## Mo$_2$LaKO$_8$ (Pbcn), O$_{\mathrm{i}}$ center
ML-r2SCAN with HSE06 band edges results
remark: further charges may be stable
transition level ε(0/+) measured from the VBM: 1.5 eV

## zirconium oxide (Cmmm), Cl$_{\mathrm{O}}$ center
ML-HSE results
remark: further charges may be stable
transition level ε(0/+) measured from the VBM: 4.9 eV

## Cs2Na3Si2Te8As5 (R-3m), As on Na's site
ML-r2SCAN+rVV10 with HSE06 band edges results
remark: further charges may be stable
transition level ε(0/+) measured from the VBM: 0.8 eV

## orthorhombic PMW, P$_{\mathrm{Mg}}$ center
ML-r2SCAN with HSE06 band edges results
remark: further charges may be stable
transition level ε(0/+) measured from the VBM: 3.2 eV